## copper(II) sulfide (0001) (P6_3/mmc)/Ta3B2 (110) (P4/mbm) junction
ML-r²SCAN+rVV10 results
remark: this method failed a lab check
interface separation energy: 4.39 J/m2